Machine-learning estimates, not calculations

monoclinic hafnia, barium atom occupying a hafnium lattice site next to a beryllium atom occupying a hafnium lattice site by ML-hybrid DFT (HSE06) -> binding energy for neutral pair from neutral constituents (positive if bound) 2.59 eV
diamond cubic Si (Fd-3m), Te on Si's site next to interstitial Li by ML-estimated hybrid DFT (HSE06) -> binding energy for neutral pair from neutral constituents (positive if bound) 0.43 eV